Crystal & Method & Interface energy [J/m²] \\
\hline
TiPt3 on Si(001), with segregated Er & ML-DFT-r2SCAN & -0.34 \\
Zr2Pd/AlGaN2(000-1) & ML-DFT-r2SCAN & -0.68 \\
ScGa3/indium phosphide (100) & ML-DFT-r2SCAN & 0.14 \\
palladium antimonide/silicon(100), with segregated Sc & ML-DFT-r2SCAN & 0.26 \\
ScNi/diamond(110) & ML-DFT-r2SCAN & 2.94 \\
PtGa2/InGaP2(110) & ML-DFT-r2SCAN & 0.78 \\
HfGa3/6H-SiC(000-1) & ML-DFT-r2SCAN & 1.67 \\
diyttrium carbide/H-terminated diamond(110) & ML-DFT-r2SCAN & 0.23 \\
RuZn3/zinc telluride (001) & ML-DFT-r2SCAN & 0.94 \\
Lu5Si3/cadmium sulfide (10-10) & ML-DFT-r2SCAN & -1.63 \\
nickel diantimonide/gallium nitride (000-1) & ML-DFT-r2SCAN & 1.59 \\
trinickel boride/gallium nitride (0001) & ML-DFT-r2SCAN & 1.94 \\